Machine-learning estimates, not calculations

rhombohedral YOF, +3 state of interstitial La
functional: ML-r2SCAN
migration enthalpy: 2.34 eV